Learned estimates of DFT results for real and hypothetical materials (not first-principles results)

We ran ML-DFT-r2SCAN on Si2FeAu2 in C2/m and found that its bandwidth of hyperbolic dispersion is 0.000 eV.
When Ti5CrFe6Ni2Ir in Pmm2 is calculated with ML-DFT-r2SCAN, the bandwidth of hyperbolic dispersion is 0.000 eV.
When Dy6As5Te in C2/m is calculated with ML-r2SCAN+rVV10, the bandwidth of hyperbolic dispersion is 0.000 eV.
When Ca5Mg4Pd in P4/mmm is calculated with ML-DFT-r2SCAN, the bandwidth of hyperbolic dispersion is 0.000 eV.